formula; space group; method; hole density-of-states effective mass [m_0]
monoclinic MnLi2Br4Cl2; C2/m, monoclinic; ML-r²SCAN+U+rVV10; 2.0
Rb2BaPu3O12; P-1; ML-DFT (r2SCAN); 8
hexagonal Mo2Tl3Cl9; P63/mmc, hexagonal; ML-r²SCAN+U+rVV10; 6
triclinic C6H12ScO14P2; P-1, triclinic; ML-r²SCAN+rVV10; 10
tetragonal Rb4Ag3As2RuCl16; P-4, tetragonal; ML-r²SCAN+rVV10; 3.4
trigonal TlLiS2; P-3m1, trigonal; ML-DFT (r2SCAN); 4
monoclinic Ho3SiO10Se2F; Cm, monoclinic; ML-DFT (r2SCAN); 8
monoclinic VCu3Ba2S6; C2/c, monoclinic; ML-r²SCAN+rVV10; 2.6
tetragonal ordered Ta2.25Nb0.75Cl8; P42nm, tetragonal; ML-r²SCAN+rVV10; 7
triclinic lithium pyrophosphate; P-1, triclinic; ML-DFT (r2SCAN); 13
RbClO4; F-43m; ML-DFT (r2SCAN); 20
monoclinic C12H9FTeS2; P21, monoclinic; ML-r²SCAN+rVV10; 7